formula; functional; electron barrier height [eV]
fluorite-type PbF2(110)/Ta(110) interface; ML-r2SCAN+rVV10 with HSE06 band edges; 2.2
Pt(001) on GeO2(110) (rutile structure); ML-r2SCAN+rVV10 with HSE06 band edges; 1.0
fluorite-type BaF2(111)/CoAl(110) interface; ML-r2SCAN+rVV10 with HSE06 band edges; 3.0
orthorhombic perovskite-type CaTiO3(100)/CuPd(110) interface; ML-r2SCAN+rVV10 with HSE06 band edges; 0.5
rock salt-type MgO(001)/NiAl(110) interface; ML-r2SCAN+rVV10 with HSE06 band edges; 3.6
rock salt-type ScN(001)/Os(0001) interface; ML-r2SCAN+rVV10 with HSE06 band edges; 0.0
Cu(001) on Zr-ended SrZrO3(101) (orthorhombic perovskite structure); ML-r2SCAN+rVV10 with HSE06 band edges; 1.9
SrO-terminated cubic perovskite-type SrTiO3(001)/Pb(001) interface; ML-r2SCAN+rVV10 with HSE06 band edges; 1.4
olivine-type Mg2SiO4(100)/Au(111) interface; ML-r2SCAN+rVV10 with HSE06 band edges; 4.4
β-NaFeO2-type MgSiN2(010)/TiN(001) interface; ML-r2SCAN+rVV10 with HSE06 band edges; 2.5
Sn-terminated orthorhombic perovskite-type CaSnO3(010)/Fe(110) interface; ML-r2SCAN+rVV10 with HSE06 band edges; 1.1
β-NaFeO2-type LiGaO2(100)/W(110) interface; ML-r2SCAN+rVV10 with HSE06 band edges; 1.2
Hf-terminated orthorhombic perovskite-type SrHfO3(010)/Hf(0001) interface; ML-r2SCAN+rVV10 with HSE06 band edges; 1.5
rutile-type SnO2(101)/Nb(110) interface; ML-r2SCAN+rVV10 with HSE06 band edges; -0.3
NiAl(110) on TiO2(100) (rutile structure); ML-r2SCAN+rVV10 with HSE06 band edges; 0.3
rhombohedral oxyfluoride-type YOF(0001)/CuPd(110) interface; ML-r2SCAN+rVV10 with HSE06 band edges; 3.5
Ca-terminated orthorhombic perovskite-type CaZrO3(010)/RuAl(110) interface; ML-r2SCAN+rVV10 with HSE06 band edges; 1.9
wurtzite-type AlN(10−10)/CuZn(110) interface; ML-r2SCAN+rVV10 with HSE06 band edges; 3.1
fluorite-type BaF2(111)/CuAu(101) interface; ML-r2SCAN+rVV10 with HSE06 band edges; 3.8
TiO2(001) (anatase type)/Pt(111) interface; ML-r2SCAN+rVV10 with HSE06 band edges; 0.8
wolframite-type ZnWO4(010)/Sr(111) interface; ML-r2SCAN+rVV10 with HSE06 band edges; 0.3
Zr-terminated orthorhombic perovskite-type CaZrO3(010)/CuPd(110) interface; ML-r2SCAN+rVV10 with HSE06 band edges; 2.7
Ag(001) on NaTaO3(001) (orthorhombic perovskite structure); ML-r2SCAN+rVV10 with HSE06 band edges; 0.2
rutile-type MgF2(110)/Pd(001) interface; ML-r2SCAN+rVV10 with HSE06 band edges; 3.4
Cu(001) on Ca-ended CaTiO3(010) (orthorhombic perovskite structure); ML-r2SCAN+rVV10 with HSE06 band edges; 1.0
wurtzite-type AlN(11−20)/Pd(111) interface; ML-r2SCAN+rVV10 with HSE06 band edges; 3.4
Pd(001) on NaF(001) (rock salt structure); ML-r2SCAN+rVV10 with HSE06 band edges; 4.5
Ba(110) on TeO2(101) (paratellurite structure); ML-r2SCAN+rVV10 with HSE06 band edges; 1.2
fluorite-type SrF2(110)/Cd(0001) interface; ML-r2SCAN+rVV10 with HSE06 band edges; 3.7
In(101) on InTaO4(−111) (wolframite structure); ML-r2SCAN+rVV10 with HSE06 band edges; 1.8
cubic perovskite-type KMgF3(110)/Pd(001) interface; ML-r2SCAN+rVV10 with HSE06 band edges; 4.0
sinoite-type Si2N2O(110)/Ir(111) interface; ML-r2SCAN+rVV10 with HSE06 band edges; 4.6